Estimates for ideal, clean interfaces

Within ML-r2SCAN+rVV10, triclinic Te3SeO8(001) on a cubic AlAs(110) substrate is found to have a work of separation of 0.53 J/m².
Within ML-r2SCAN+rVV10, orthorhombic Sb2Se3(100) on a tetragonal SrWO4(001) substrate is found to have a work of separation of 0.27 J/m².
Cr(110)/SrMoO4(001) was studied in ML-r2SCAN+rVV10 (remark: this method failed a lab check: a work of adhesion's change between two substrates), where its work of separation equals 1.52 J/m².
Within ML-r2SCAN+rVV10, Fm-3m Co2FeAl(100) on Fd-3m SrPd2(100) is found to have a work of separation of 3.09 J/m².